boron subarsenide (B6As) by ML-r2SCAN+rVV10 => hole effective mass mh* 0.7 mₑ